# A fitted model's guesses (not first-principles results)

ML-r²SCAN run on ZnMo4S3 (P6_3/mmc) finished: solar absorptivity of the opaque material = 50.3 %